compound	space group	case	theory	remark	result
Cd2PaNpO8	Cmmm	-	ML-r2SCAN	-	r2SCAN-calculated ε_inf 5.23
Ru3YbBa4O12	Cm	-	ML-r2SCAN	-	bulk elastic modulus 116 GPa
Ga4Au6Y	P-6m2	neutral V_Ga defect, Ga-rich limit	ML-r2SCAN	-	E_f 0.60 eV
Zn2SnSiN4	Pmn21	-	ML-HSE06	-	ε_inf 5.28
Mn2Cu7	P-3m1	neutral Cu vacancy, Cu-rich	ML-r2SCAN	-	E_f 1.01 eV
Sc2Ti2C3	C2/m	-	ML-r2SCAN	-	intraband plasma frequency 2.67 eV
Fe3MnTe4	Cm	-	ML-r²SCAN and r²SCAN+rVV10	-	static relative permittivity 10.6
LiPN2	Pna2_1	-	ML-r2SCAN	-	hole effective mass m_h* 1.69 m₀
InGaAs2(001) contacted by YZn3	-	-	ML-r2SCAN	-	interfacial energy -0.24 J m-2
Y5C2P	I4/mcm	-	ML-r2SCAN	-	modulus of rigidity 47.4 GPa
Cu(001)/SiO2(100) (rutile type) interface	-	-	ML-r²SCAN+rVV10 with HSE06 band edges	-	electron injection barrier 2.26 eV
KOH	Pnma	K vacancy	ML-HSE06	further charges may be stable	(0/−) acceptor level above the valence band 0.96 eV
Cmc21 BaZnF4(110) on Fd-3m Si(100)	-	-	ML-r²SCAN+rVV10 with HSE06 band edges	-	valence band offset E_v(film) − E_v(substrate) -4.68 eV
FeP4	P2_1/c	Te_P defect	ML-HSE06	further charges may be stable	(+/0) donor level above the valence band 1.78 eV
V3GeSe6	C222	-	ML-r2SCAN	-	intraband plasma frequency 1.05 eV
Ga2Mg4Ac	Cmmm	-	ML-r2SCAN	-	bulk elastic modulus 49.9 GPa